Calculated results with some random noise added

| crystal | symmetry | case | theory | remark | result |
|---|---|---|---|---|---|
| monoclinic HfO2 | P21/c | La_Hf-H_i associate | approximate HSE | - | pair binding energy (> 0 is attractive) for (La_Hf–H_i)^1+ formed from La_Hf^0 + H_i^1+ 0.2 eV |
| 4H-CSi | - | P_C-P_C associate | approximate HSE | - | pair binding energy (> 0 is attractive) for neutral defects -0.35 eV |
| monoclinic ZrO2 | P21/c | Ca on Zr's site next to N on O's site | approximate HSE | the host may rearrange around Ca_Zr–N_O(0) | pair binding energy (> 0 is attractive) for (Ca_Zr–N_O)^0 formed from Ca_Zr^2- + N_O^2+ 1.38 eV |
| c-In2O3 | - | F_O-N_O associate | approximate HSE | F_O–N_O(+5) may not be converged | pair binding energy (> 0 is attractive) for (F_O–N_O)^5+ formed from F_O^1+ + N_O^4+ -1.41 eV |